* Pd-Zn-Mg compound Pd5Zn2Mg [P6_3/mmc]: ML-DFT (r2SCAN) free-carrier plasma frequency 4.81 eV
* BaSn2Te3 [C2/c], (100) surface: ML-r2SCAN+rVV10 valence band maximum below the vacuum level 4.43 eV